Rough figures, taken from calculations and perturbed at random

Crystal & Space group & Case & Theory & Remark & Result \\
\hline
monoclinic HfO2 & P21/c & In on Hf's site next to Mg on Hf's site & approximate hybrid DFT (HSE06) & the host may rearrange around In_Hf–Mg_Hf(0); the host may rearrange around Mg_Hf(+1) & binding energy of the complex (positive means attraction) for In$_{Hf}$ (q = -1) + Mg$_{Hf}$ (q = +1) -> (In$_{Hf}$-Mg$_{Hf}$) (q = 0) 0.77 eV \\
4H-SiC & - & N–Sc complex (N$_{C}$–Sc$_{Si}$) & approximate hybrid DFT (HSE06) & - & binding energy of the complex (positive means attraction) for N$_{C}$ (q = +1) + Sc$_{Si}$ (q = -1) -> (N$_{C}$-Sc$_{Si}$) (q = 0) 1.45 eV \\
monoclinic ZrO$_{2}$ & - & N–Sr complex (N$_{O}$–Sr$_{Zr}$) & approximate hybrid DFT (HSE06) & - & trap level E$_{t}$ − E$_{v}$ (+3/+2) 1.4 eV \\